# Learned estimates of DFT results for possibly hypothetical materials

Calculations on Ta2Fe3HgAs6O18 [P21/c] with ML-r2SCAN yield a theoretical density of 5.50 g/cm^3.

Calculations on BaCaZn2Al2 [P-3m1] with ML-r2SCAN yield an imaginary part of the relative permittivity at 633 nm of 19.0.

Calculations on CaSc2PtAl3Ge2 [R-3m] with ML-r2SCAN yield an AU of 0.231.

With ML-r2SCAN, we obtain for Ce2N2O [P-3m1] a predicted Eg^SOC of 1.23 eV.